Approximate values from a learned model for real and hypothetical materials:

Compound & Space group & Case & Method & E_vac − E_VBM [eV] \\
\hline
Ga1 O3 P1 & P-1, no. 2 & (011) facet & ML-r2SCAN+rVV10 & 6.39 \\
B1 O6 Pd1 Ta1 & P42/m, no. 84 & (110) facet & ML-r2SCAN & 7.63 \\